Surrogate-model predictions for real and hypothetical materials

| Compound | Method | Remark | Effective work function [eV] |
|---|---|---|---|
| crystalline TaZrN₂/HfO₂ | ML-r2SCAN meta-GGA | a learned potential made the glass; this method failed a lab check | 4.29 |
| crystalline Ti₃WC₄/HfSiO₄ | ML-r2SCAN meta-GGA | a learned potential made the glass; this method failed a lab check | 4.45 |
| Os3Ir on amorphous Al2O3 with 2 O/nm² between them | ML-r2SCAN meta-GGA | a learned potential made the glass; this method failed a lab check | 5.04 |
| Mn₃Ca/HfO₂ | ML-r2SCAN meta-GGA | a learned potential made the glass; this method failed a lab check | 3.26 |